ML estimates for possibly hypothetical materials.

* PdAs2S6 (R3m, No. 160): ML-r2SCAN shifted to the HSE06 gap Δn(589 nm) 0.75
* MgCdSe2 (Cm): ML-r2SCAN+rVV10 shifted to the HSE06 gap Δn(589 nm) 0.0172
* CsCa2Cd4InSb8 (C2, No. 5): ML-r2SCAN shifted to the HSE06 gap Δn(589 nm) 0.65
* Y3SbO3 (C2/m, No. 12): ML-r2SCAN shifted to the HSE06 gap Δn(589 nm) 0.86
* AgCa2(SeO3)2(OH) (P21/c, No. 14): ML-r2SCAN shifted to the HSE06 gap Δn(589 nm) 0.073
* Ag2NiSnS4 (P1, No. 1): ML-r2SCAN shifted to the HSE06 gap Δn(589 nm) 0.51
* C15H11BrF3NO2Se (P21, No. 4): ML-r2SCAN+rVV10 shifted to the HSE06 gap Δn(589 nm) 0.27
* Ba3Tm2O5Br2 (I4/mmm): ML-r2SCAN shifted to the HSE06 gap Δn(589 nm) 0.0136
* K2SrV4O12 (P4/nbm, No. 125): ML-r2SCAN shifted to the HSE06 gap Δn(589 nm) 0.058
* Rb2K2Cd3S5 (P-1, No. 2): ML-r2SCAN shifted to the HSE06 gap Δn(589 nm) 0.066
* CoSbS (Pbca, No. 61): ML-r2SCAN shifted to the HSE06 gap + SOC Δn(589 nm) 0.37
* CsAlSeS (Cc, No. 9): ML-r2SCAN+rVV10 shifted to the HSE06 gap Δn(589 nm) 0.083
* C8H16CuIN2 (C2221, No. 20): ML-r2SCAN+rVV10 shifted to the HSE06 gap Δn(589 nm) 0.061
* WNd2O6 (C2/c): ML-r2SCAN shifted to the HSE06 gap + SOC Δn(589 nm) 0.073
* NbTe3I (P-1, No. 2): ML-r2SCAN+rVV10 shifted to the HSE06 gap Δn(589 nm) 0.95
* Ca2Mg3V2O9 (C2, No. 5): ML-r2SCAN+U shifted to the HSE06 gap Δn(589 nm) 0.150
* Cs5Rb3Br8 (R-3m, No. 166): ML-r2SCAN shifted to the HSE06 gap + SOC Δn(589 nm) 0.0010
* C30H30Cl6O4 (P-1, No. 2): ML-r2SCAN+rVV10 shifted to the HSE06 gap Δn(589 nm) 0.30
* MgMnHgBr6 (P-1, No. 2): ML-r2SCAN+U+rVV10 shifted to the HSE06 gap Δn(589 nm) 0.100
* Tl2NiBr3F (Immm): ML-r2SCAN+U+rVV10 shifted to the HSE06 gap Δn(589 nm) 0.138
* Na2SnBr6 (P4/mnc): ML-r2SCAN+rVV10 shifted to the HSE06 gap Δn(589 nm) 0.0155
* K2UBr6 (P-1): ML-r2SCAN+rVV10 shifted to the HSE06 gap Δn(589 nm) 0.029
* Fr5TaO4F2 (Amm2, No. 38): ML-r2SCAN+rVV10 shifted to the HSE06 gap Δn(589 nm) 0.0087
* K2Sr2Si2O7 (P-31m, No. 162): ML-r2SCAN shifted to the HSE06 gap Δn(589 nm) 0.0094